Output of a DFT surrogate for real and hypothetical materials

| Formula | Space group | Method | Remark | Result |
|---|---|---|---|---|
| Ba5Ta4O15 | #165 | ML-r2SCAN shifted to the HSE06 gap | - | efficiency of an ideal solar cell 0.5 μm thick by direct absorption 0.0 % |
| TiNb3S6 | #193 | ML-r2SCAN+rVV10 | - | volume 18.0 Å³/atom |
| RuTe8Cl2 | #15 | ML-r2SCAN + SOC | - | conduction spin splitting 0.0 meV |
| Ni5PtIn2 | #139 | ML-r2SCAN | - | reflectance (550 nm) 63.3 % |
| ScInGa | #216 | ML-r2SCAN | - | interband ε2 (1.5 eV) 26.8 |
| CsBa2TlPSe2S4 | #187 | ML-r2SCAN + SOC | - | r2SCAN gap with the coupling 0.67 eV |
| Ba3YLuS6 | #167 | ML-r2SCAN+rVV10 | - | mean phonon frequency 165 cm-1 |
| Chevrel-phase YMo6Se8 | - | ML-r2SCAN | - | elastic constant (C12) 46 GPa |
| Ca3NdAl3Bi2Ir2O19 | #1 | ML-r2SCAN | - | transverse sound speed 3.42 km/s |
| Li3Mg2SbS6 | #12 | ML-r2SCAN+rVV10 | - | hole mass (along c) 1.77 m_e |
| LaGa3 | R-3m | ML-r2SCAN | - | bulk over shear modulus 1.58 |
| Sr2Mn2GeP | #36 | ML-r2SCAN | - | states at Fermi level 0.251 per eV per atom |
| NiGaAs | F-43m | ML-r2SCAN | - | lowest plasmon 17.5 eV |
| CaAgIn4 | #187 | ML-r2SCAN | - | highest plasma frequency 5.55 eV |
| SrCa2Zn3Se3O3 | #19 | ML-r2SCAN shifted to the HSE06 gap | - | refractive index at 589 nm (along c) 2.24 |
| Ba2SnMn | Pnma | ML-r2SCAN | - | largest atomic moment 4.1 μB |
| Sr2SeO5 | Pnma | ML-r2SCAN shifted to the HSE06 gap | - | onset of direct absorption at 10 per μm 5.40 eV |
| Ge2As2ClO6F | #14 | ML-r2SCAN+rVV10 | - | transverse sound speed 2.10 km/s |
| platinum(001)/rhombohedral perovskite-structured lanthanum aluminate (10−10) | - | ML-r2SCAN+rVV10 | this method failed a lab check | work of adhesion (at most twice the metal's surface energy) 1.31 J/m² |
| Ag4In2Al | #8 | ML-r2SCAN | - | elastic constant (C11) 108 GPa |
| Na8IrPd3F24 | #136 | ML-r2SCAN + SOC | - | conduction spin splitting 0.0 meV |
| Ba2Ru4ZnGa3 | #115 | ML-r2SCAN | - | resistivity times mean free path along best axis 16.4 ×10⁻¹⁶ Ω m² |
| Hf3ZnN | Pm-3m | ML-r2SCAN | - | mean sound speed 2.87 km/s |
| Y2Mg2Ru | #139 | ML-r2SCAN | - | rms Fermi velocity 6.27 ×10⁵ m/s |
| VGaPt2 | Cc | ML-r2SCAN | - | states at the Fermi level 0.434 per eV per atom |
| BaPtBi | #194 | ML-r2SCAN+rVV10 | - | interband ε2 (1 eV) 9.8 |
| MnPd4 | #156 | ML-r2SCAN | - | lead of parallel spins over the best other order -35 meV per magnetic atom |
| AgSn2(VO4)3 | #148 | ML-r2SCAN shifted to the HSE06 gap | - | Abbe number 18.9 |
| La13Au2 | P-1 | ML-r2SCAN | - | permittivity at 633 nm (ε1) -13.7 |
| KGeAs | #31 | ML-r2SCAN+rVV10 and r2SCAN | - | largest shear thickness coupling k2 1.3 % |
| F2RhCu3 | R-3m | ML-r2SCAN | - | reflectance (633 nm) 43.3 % |
| K2ZnSi2O6 | #15 | ML-r2SCAN | - | elastic constant (C66) 26.6 GPa |